Estimated by a model fitted to DFT

crystal; theory; remark; result
Nb (100) deposited on Os (10-10); ML-predicted r²SCAN+rVV10; -; separation work 5.59 J m-2
NiTe2 (0001) deposited on Ag (100); ML-predicted r²SCAN+rVV10; -; separation work 1.24 J m-2
DyCl3 (001) deposited on perovskite CaSnO3 (010); ML-predicted r²SCAN+rVV10; -; separation work 0.37 J m-2
TiSi2 (010) [Cmcm] deposited on Mo2C (111); ML-predicted r²SCAN+rVV10; -; separation work 4.32 J m-2
V3B4 (001) deposited on CuAl2 (101); ML-predicted r²SCAN+rVV10; -; separation work 4.04 J m-2
Mg(0001) on MgTiO3(0001) (ilmenite structure); ML-predicted r²SCAN+rVV10; this method failed a lab check: a work of adhesion's change between two substrates; ideal work of separation (W_sep) 0.66 J m-2
Mo (110) deposited on Sr2TiO4 (001) (K2NiF4 type); ML-predicted r²SCAN+rVV10; this method failed a lab check: a work of adhesion's change between two substrates; ideal work of separation (W_sep) 1.32 J m-2
Ba2ZnBi2 (110) deposited on TlInSe2 (100); ML-predicted r²SCAN+rVV10; -; separation work 0.61 J m-2
I-42d CuInSe2(101) on Pnnm CaCl2(100); ML-predicted r²SCAN+rVV10; -; separation work 0.42 J m-2
Na (111) deposited on MgAl2O4 (111); ML-predicted r²SCAN+rVV10; this method failed a lab check: work of separation; separation work 2.06 J m-2
Pnma SrCaGe(100) on P-3m1 Ba5Nb4O15(0001); ML-predicted r²SCAN+rVV10; -; separation work 1.15 J m-2
I-42d CuInS2(101) on P63/mmc AgCoO2(10-10); ML-predicted r²SCAN+rVV10; -; separation work 0.85 J m-2
AlInN2 (010) [wurtzite (10-10)] deposited on Cu2MgSiSe4 (110); ML-predicted r²SCAN+rVV10; -; separation work 1 J m-2
P6/mmm FeSn(20-21) on P63/mmc Ru(10-11); ML-predicted r²SCAN+rVV10; -; separation work 3.96 J m-2
V3S (110) deposited on Mo2N (001); ML-predicted r²SCAN+rVV10; -; separation work 3.17 J m-2
ZrIr3 (100) deposited on Ni3N (0001); ML-predicted r²SCAN+rVV10; -; separation work 4.88 J m-2
Fddd TiGe2(111) on P4/mmm MnPt(001); ML-predicted r²SCAN+rVV10; -; separation work 3.08 J m-2
Im-3m Cs(110) on Cmcm SrSn(010); ML-predicted r²SCAN+rVV10; -; separation work 0.27 J m-2
Fe (110) deposited on KCuO2 (010); ML-predicted r²SCAN+rVV10; this method failed a lab check: work of separation; separation work 0.36 J m-2
P-6m2 WC(11-20) on Pca21 HfO2(210); ML-predicted r²SCAN+rVV10; this method failed a lab check: work of separation; separation work 2.47 J m-2
NaBr (110) deposited on SiC (110) [F-43m]; ML-predicted r²SCAN+rVV10; -; separation work 0.81 J m-2
ScNiBi (110) deposited on Ba2ZnN2 (110); ML-predicted r²SCAN+rVV10; -; separation work 1.32 J m-2
ThNi2 (0001) deposited on Nb6C5 (110); ML-predicted r²SCAN+rVV10; -; separation work 4.35 J m-2
P6322 Ni3N(11-21) on Fm-3m PaAs(100); ML-predicted r²SCAN+rVV10; -; separation work 2.99 J m-2
ScB2 (11-20) deposited on Zr3Si (100); ML-predicted r²SCAN+rVV10; -; separation work 4.06 J m-2
Cu3Au (111) deposited on TaIr3 (111); ML-predicted r²SCAN+rVV10; -; separation work 4.3 J m-2
Ca (001) deposited on C (001) (diamond structure); ML-predicted r²SCAN+rVV10; this method failed its lab check; ideal work of separation (W_sep) 2.49 J m-2
NbSi2 (10-10) deposited on Fe (100); ML-predicted r²SCAN+rVV10; -; separation work 4.34 J m-2
Ru (10-10) deposited on ScPd3 (100); ML-predicted r²SCAN+rVV10; -; separation work 4.44 J m-2
Ta (110) deposited on W-ended W2B (001) (CuAl2 type); ML-predicted r²SCAN+rVV10; this method has passed no lab check, and failed one on pairs that react; ideal work of separation (W_sep) 6.11 J m-2
LaSn3 (100) deposited on ZnGa2S4 (100); ML-predicted r²SCAN+rVV10; this method failed a lab check: work of separation; separation work 1.09 J m-2
P6/mmm YCu5(10-10) on P4/nmm PaAs2(001); ML-predicted r²SCAN+rVV10; -; separation work 2.03 J m-2